Surrogate-model predictions

Crystal, Symmetry, System, Theory, Result
monoclinic HfO2, -, Be on Hf's site next to a vacancy of Hf, ML-estimated HSE06, neutral binding energy 1.62 eV
monoclinic ZrO2, -, Cu on Zr's site next to interstitial Co, ML-estimated HSE06, charge-neutral pair binding energy 5.77 eV
wurtzite GaN, -, nearest-neighbour configuration of Ge occupying one Ga site and Mn at a site normally held by Ga, estimated HSE06, binding energy (positive if they attract) (Fermi level at the conduction band's bottom) 0.52 eV
alpha-Al2O3, R-3c, nearest-neighbour pair of a single H interstitial and one Te atom in place of a host O atom, ML-predicted HSE06, pair binding energy for a Fermi level at the valence band's top -0.9 eV
"crystalline InGaZnO4, with Ga and Zn ordered in rows", -, sodium interstitial beside aluminum in place of one gallium atom, estimated HSE06, neutral binding energy 0.04 eV
wurtzite AlN, -, interstitial Fe atom directly beside Li on the Al sublattice, ML-predicted HSE06, defect-pair binding energy for Li_Al(-1) + Fe_i(+2) → Li_Al–Fe_i(+1) 3.01 eV
4H-SiC, -, complex of the Li-on-Si substitution and the F interstitial at nearest-neighbour separation, estimated HSE06, pair binding energy (Li_Si(-1) + F_i(-1) → Li_Si–F_i(-2)) 1.89 eV
HfZrO4, Pc, "single Cd atom replacing Zr immediately neighbouring the In-on-Hf substitution, an ordered alloy", surrogate HSE06, binding energy (positive if they attract) (between neutral defects) 0.6 eV